Estimates for ideal, clean interfaces

GeS(100) [Pnma]/Ca<sub>2</sub>PI(0001) [R-3m] junction by estimated r²SCAN+rVV10 => work of separation 0.19 J m⁻²
CoPt(001) [P4/mmm]/AcH<sub>2</sub>(110) [Fm-3m] junction by estimated r²SCAN+rVV10 => work of separation 1.87 J m⁻²
TiAl<sub>3</sub>(101) [I4/mmm]/SrCO<sub>3</sub>(101) [Pnma] junction by estimated r²SCAN+rVV10 (remark: this method failed a lab check: work of separation) => work of separation 0.83 J m⁻²
Fd-3m YRh2(100) on Pmmn Cu3Al(001) by estimated r²SCAN+rVV10 => work of separation 3.19 J m⁻²
Rh(001) in contact with WSi-terminated W<sub>5</sub>Si<sub>3</sub>(110) (W5Si3 structure) by estimated r²SCAN+rVV10 (remark: this method has passed no lab check, and failed one on pairs that react) => work of separation 5.67 J m⁻²
Pm-3m TiRe(110) on Pmmn Cu3Al(100) by estimated r²SCAN+rVV10 => work of separation 4.27 J m⁻²
I4/mcm Mo5Ge3(110) on P63/mmc Ru(10-10) by estimated r²SCAN+rVV10 => work of separation 4.78 J m⁻²
F-43m BN(110) on Pnma Sr3SiO(100) by estimated r²SCAN+rVV10 => work of separation 1.08 J m⁻²
F-43m InP(111)B on P63mc CuI(10-10) by estimated r²SCAN+rVV10 => work of separation 0.53 J m⁻²
Ni<sub>5</sub>Ge<sub>3</sub>(100) [C2]/Y<sub>2</sub>SiO<sub>5</sub>(10-1) [C2/c] junction by estimated r²SCAN+rVV10 (remark: this method failed a lab check: work of separation) => work of separation 1.37 J m⁻²
Co(0001) in contact with LaB<sub>6</sub>(111) (calcium hexaboride structure) by estimated r²SCAN+rVV10 (remark: this method has passed no lab check, and failed one on pairs that react) => work of separation 2.7 J m⁻²
P6422 TaSi2(10-10) on C2/c SrGa4O7(001) by estimated r²SCAN+rVV10 (remark: this method failed a lab check: work of separation) => work of separation 2.49 J m⁻²
Ta<sub>5</sub>B<sub>6</sub>(010) [Cmmm]/ZrS(001) [P4/nmm] junction by estimated r²SCAN+rVV10 => work of separation 2.6 J m⁻²
P63/mmc MnSb(10-11) on Fm-3m Na2S(111) by estimated r²SCAN+rVV10 (remark: this method failed a lab check: work of separation) => work of separation 0.57 J m⁻²
Ce(001) in contact with Al<sub>2</sub>SiO<sub>5</sub>(001) (andalusite structure) by estimated r²SCAN+rVV10 (remark: this method failed a lab check: a work of adhesion's change between two substrates) => work of separation 2.06 J m⁻²
I4/mcm Fe2B(001) on P4/nmm InBi(001) by estimated r²SCAN+rVV10 => work of separation 1.37 J m⁻²
Imma BaAg2(112) on Fd-3m TiW(100) [bcc (100)] by estimated r²SCAN+rVV10 => work of separation 2.05 J m⁻²
Ir(111) in contact with B-terminated MgB<sub>2</sub>(10−14) (aluminium diboride structure) by estimated r²SCAN+rVV10 (remark: this method has passed no lab check, and failed one on pairs that react) => work of separation 3.61 J m⁻²
Im-3m Nb(111) on Fm-3m TiN(100) by estimated r²SCAN+rVV10 => work of separation 2.51 J m⁻²
Ru<sub>2</sub>Si(001) [Pnma]/Cu<sub>3</sub>Ge(001) [Pmmn] junction by estimated r²SCAN+rVV10 => work of separation 3.73 J m⁻²
Sr<sub>2</sub>PdO<sub>3</sub>(001) [Immm]/GaAs(111)A [F-43m] junction by estimated r²SCAN+rVV10 => work of separation 0.98 J m⁻²
Ti<sub>9</sub>Se<sub>2</sub>(010) [Pbam]/Tc(0001) [P6<sub>3</sub>/mmc] junction by estimated r²SCAN+rVV10 => work of separation 3.29 J m⁻²
R-3c GaF3(10-14) on Fm-3m PbTe(100) by estimated r²SCAN+rVV10 => work of separation 0.52 J m⁻²
Fm-3m Pt(110) on P-1 Ca2V2O7(001) by estimated r²SCAN+rVV10 (remark: this method failed a lab check: work of separation) => work of separation 1.26 J m⁻²
MoB(001) [I4<sub>1</sub>/amd]/TiSi<sub>2</sub>(010) [Cmcm] junction by estimated r²SCAN+rVV10 => work of separation 4.15 J m⁻²
LaBi(100) [Fm-3m]/CaTe(100) [Fm-3m] junction by estimated r²SCAN+rVV10 (remark: this method failed a lab check: work of separation) => work of separation 0.99 J m⁻²
Sn(100) in contact with LiGaO<sub>2</sub>(100) (β-NaFeO2 structure) by estimated r²SCAN+rVV10 (remark: this method failed a lab check: a work of adhesion's change between two substrates) => work of separation 1.19 J m⁻²
Mo<sub>5</sub>Ge<sub>3</sub>(110) [I4/mcm]/WC(10-10) [P-6m2] junction by estimated r²SCAN+rVV10 => work of separation 4.24 J m⁻²
NiSb(10-11) [P6<sub>3</sub>/mmc]/ZrB<sub>2</sub>(0001) [P6/mmm] junction by estimated r²SCAN+rVV10 => work of separation 3.69 J m⁻²
Th(100) [Fm-3m]/TiH<sub>2</sub>(112) [I4/mmm] junction by estimated r²SCAN+rVV10 => work of separation 2.03 J m⁻²
V<sub>3</sub>B<sub>4</sub>(001) [Immm]/OsAs<sub>2</sub>(010) [Pnnm] junction by estimated r²SCAN+rVV10 (remark: this method failed a lab check: work of separation) => work of separation 3.21 J m⁻²
P-31m Ta2N(11-2-1) on Fm-3m Pd(111) by estimated r²SCAN+rVV10 => work of separation 4.65 J m⁻²